| formula | theory | Wad (unrelaxed) [J/m²] |
|---|---|---|
| TiS3 monolayer supported on In(001) | ML-r²SCAN+rVV10 | 0.5 |
| PtS2 monolayer supported on Cu(110) | ML-r²SCAN+rVV10 | 1.4 |
| HfSe2 monolayer supported on Pt3Sn(111) | ML-r²SCAN+rVV10 | 0.8 |
| h-BN monolayer supported on Tl(0001) | ML-r²SCAN+rVV10 | 0.3 |
| MoTe2 monolayer supported on RuAl(110) | ML-r²SCAN+rVV10 | 1.5 |
| Bi2Te3 monolayer supported on CoSi2(111) | ML-r²SCAN+rVV10 | 0.6 |
| Bi2Se3 monolayer supported on Ru(10-10) | ML-r²SCAN+rVV10 | 4.4 |
| α-In2Se3 monolayer (octahedral In down) supported on Rh(110) | ML-r²SCAN+rVV10 | 2.7 |
| monolayer MoSe2 on Ag(100) | ML-r²SCAN+rVV10 | 0.8 |
| GeS monolayer supported on Td-MoTe2 | ML-r²SCAN+rVV10 | 0.3 |
| monolayer InSe on AuIn2(111) | ML-r²SCAN+rVV10 | 0.3 |
| SnSe2 monolayer supported on Tl(0001) | ML-r²SCAN+rVV10 | 0.7 |